Rough figures, taken from calculations and perturbed at random

At the approximate HSE06 level, substitutional Hf on the Zr sublattice paired with interstitial F in baddeleyite (ZrO2) (remark: Hf_Zr–F_i can rearrange into a lower defect) shows a ε(0/-1) − E_V of 1.38 eV.
At the approximate HSE06 level, a vacancy on the Si site paired with an O_i interstitial in diamond cubic Si shows a +1/0 thermodynamic level (from VBM) of 0.29 eV.
According to approximate HSE06, a scandium atom occupying a silicon site beside substitutional carbon on the silicon sublattice in 4H-SiC has an association energy for C_Si(0) + Sc_Si(-1) → C_Si–Sc_Si(-1) of 0.08 eV.
At the approximate HSE06 level, Be at a Ga site next to Li substituting for Ga in β-Ga2O3 shows a binding energy (positive if they attract) (Be_Ga(-1) + Li_Ga(-2) → Be_Ga–Li_Ga(-3)) of -0.76 eV.
According to approximate r2SCAN, S_O with a neighbouring V_O in charge state +2 in rutile TiO2 has a long-range migration barrier (within the (0 0 1) plane) of 0.97 eV.
At the approximate HSE06 level, a nearest-neighbor pair of a V_Zn vacancy and phosphorus replacing a tellurium atom in zinc-blende ZnTe (remark: P_Te–v_Zn can rearrange into a lower defect) shows a ε(-2/-3) − E_V of 1.5 eV.
At the approximate HSE06 level, Ba on the Hf sublattice and a vacancy left by a missing O atom on neighbouring sites in monoclinic HfO2 (remark: the host may rearrange around Ba_Hf–v_O(+2); a lower state of Ba_Hf–v_O(+2) may be missing; the host may rearrange around Ba_Hf(+1); a lower state of Ba_Hf(+1) may be missing) shows a binding energy with the Fermi level at the host's own trapped hole's level of 1.02 eV.
According to approximate HSE06, La on the Zr sublattice as a nearest neighbour of Mg on the Hf sublattice in Hf0.5Zr0.5O2 in hafnia's polar orthorhombic form, with Hf and Zr in alternate (001) planes (remark: the host may rearrange around La_Zr–Mg_Hf(+2); the host may rearrange around La_Zr–Mg_Hf(+1)) has a +2/+1 charge-state transition energy above the VBM of 0.38 eV.
According to approximate HSE06, a vacancy of O next to interstitial H in crystalline InGaZnO4, with Ga and Zn ordered in rows (remark: v_O–H_i(+3) may not be converged) has a +3/+1 ionization level above the VBM of 1.69 eV.
At the approximate HSE06 level, the S_As-Si_Ga complex in zinc-blende GaAs [F-43m] shows a location of ε(+1/0) above the valence band edge of 1.24 eV.
At the approximate HSE06 level, F substituting for O adjacent to a single O interstitial in cubic Y2O3 [Ia-3] (remark: the host may rearrange around F_O–O_i(+2); the host may rearrange around F_O–O_i(+1)) shows a thermodynamic +2/+1 level above the valence band of 0.96 eV.
At the approximate HSE06 level, oxygen replacing a phosphorus atom in zinc-blende GaP shows a transition level above valence band (+1/0) of 1.49 eV.
According to approximate HSE06, the Be_Ga substitutional defect with the H interstitial as its nearest neighbour in wurtzite GaN has a fixed-charge binding energy (q = 0) of 2.2 eV.
According to approximate HSE06, a V_O vacancy next to a H_i interstitial in hexagonal La2O3 (remark: the atom fills the vacancy) has a binding energy of the +1 complex of 1.91 eV.
At the approximate HSE06 level, the nearest-neighbour pair of the V_Sc defect and one Mg atom in place of a host Sc atom in cubic Sc2O3 shows a binding energy for all-neutral constituents of 0.65 eV.
According to approximate HSE06, a single Hf atom replacing Al adjacent to La on the Al sublattice in alpha-Al2O3 [R-3c] has a binding energy for Hf_Al(+1) + La_Al(0) → Hf_Al–La_Al(+1) of 0.94 eV.
At the approximate r2SCAN level, Ta on interstitial sites carrying total charge +2 in orthorhombic Si2N2O (unpaired electrons: 3) shows an energy barrier for diffusion (excluding formation) (along [0 0 1]) of 1.09 eV.
At the approximate HSE06 level, one Zr atom in place of a host Si atom immediately neighbouring Zr substituting for Si in α-quartz SiO2 shows a pair binding energy for a Fermi level at the valence band's top of 0.16 eV.
According to approximate HSE06, Be on the B sublattice with a single B vacancy as its nearest neighbour in h-BN [P63/mmc] (remark: Be_B–v_B(0) can rearrange into a lower defect; Be_B–v_B(0) has rearranged away from the named sites; Be_B–v_B can rearrange into a lower defect; v_B can rearrange into a lower defect) has a binding energy in the neutral charge state of 2.38 eV.
According to approximate HSE06, silicon in place of one gallium atom next to a Si_Ga substitution in In0.5Ga0.5As, with In and Ga in alternate (001) planes (the real alloy is mostly random) (remark: Si_Ga–Si_Ga(+2) can rearrange into a lower defect) has a binding energy (positive if they attract) (Fermi level at the valence band's top) of -0.55 eV.
At the approximate r2SCAN level, interstitial W diffusion in C [Fd-3m] (diamond-cubic, charge 0) shows a migration barrier (in all three dimensions) of 4.21 eV.
At the approximate HSE06 level, a single N atom replacing O adjacent to a vacant O site in alpha-SnO [P4/nmm] shows a binding energy (positive if they attract) (N_O(-1) + v_O(0) → N_O–v_O(-1)) of 0.31 eV.